Every entry in this file is a machine-learned estimate of what the listed functional would return, not a calculated or measured result. Some random noise has been added.

The estimated HSE functional places the binding energy (neutral defects, positive = bound) for the N–Zr complex (Nᵢ–Zrᵢ) in cubic O₃Sc₂ at about 5.5 eV.
Our estimated HSE estimate of the binding energy (positive if they attract) (between neutral defects) for silicon at the tungsten position neighboring the hafnium interstitial in tungstenite (WS2) (P6_3/mmc, #194) is 1.4 eV.
The predicted binding energy (positive if they attract) (between neutral defects) for substitutional Fe on the Sc site neighboring substitutional F on the O site in C-type Sc2O3, using estimated HSE, is 1.20 eV.
For the pairing energy (positive if bound) for neutral defects of the complex formed by a P-on-Sr substitution and a Si-on-O substitution in tetragonal TiSrO3 (I4/mcm, no. 140), estimated HSE yields 3.5 eV.
Estimated HSE | the sulfur–bromine complex (S_i–Br_O) in beta-gallium(III) oxide (C2/m) | binding energy for neutral pair from neutral constituents (positive = bound) | 0.48 eV
In the case of a Sc–Cr defect pair (Sc_In–Cr_i) in cubic diindium trioxide, the binding energy (positive if they attract) (between neutral defects) from estimated HSE is 0.5 eV.
When the Cl(O)–Pd(Hf) center in zircon-type HfSiO4 is treated with estimated HSE, the binding energy for neutral pair from neutral constituents (positive means attraction) is 6.5 eV.
At the estimated HSE level, the complex binding energy (isolated defects minus complex) for neutral defects for the Zr_i–F_O center in sinoite (disilicon dinitride oxide) is about 1.11 eV.
The binding energy (positive if they attract) (between neutral defects) for the Zn-Co pair (Zn<sub>Ti</sub>–Co<sub>i</sub>) in anatase titanium(IV) oxide (I4<sub>1</sub>/amd), according to estimated HSE, is about 4.0 eV.
Estimated HSE puts the pair binding energy for neutral defects (> 0 is attractive) for As on O's site next to Pd on Al's site in theta-Al2O3 (C2/m) at 1.35 eV.
The short answer is that the estimated HSE E_bind (positive means attraction) for neutral defects for Hf on Ca's site next to P on F's site in CaF2 (Fm-3m) is about 4.0 eV.
At the estimated HSE level, the pairing energy (isolated defects minus complex) for neutral pair from neutral constituents for the Bi-Nb pair (BiO–NbY) in cubic O<sub>3</sub>Y<sub>2</sub> (Ia-3) is 3.6 eV.
The table lists the estimated HSE binding energy (positive if they attract) (between neutral defects) for N on O's site next to interstitial Cl in rutile SnO2 (P42/mnm) as 2.1 eV.
The estimated HSE functional places the binding energy (positive if they attract) (between neutral defects) for carbon replacing copper adjacent to interstitial zinc in cuprite (Cu2O) at 1.52 eV.
Within estimated HSE, the complex binding energy (> 0 is attractive) for neutral pair from neutral constituents for the Hf-Te pair (Hf(i)–Te(O)) in rutile stannic oxide comes to -0.1 eV.
If estimated HSE is used for interstitial Cu next to interstitial Zr in 2H-WSe2 (P63/mmc), the resulting binding energy Eb (neutral defects, isolated defects minus complex) is 0.9 eV.
For the Co-Br pair (Co_{i}–Br_{N}) in c-boron nitride, the binding energy (positive if they attract) (between neutral defects) expected from estimated HSE is 0.7 eV.
